Machine-learning estimates, not calculations

Within estimated r²SCAN+rVV10, TmIn3(110) on potassium(110) is found to have a work of separation of 0.9 J/m².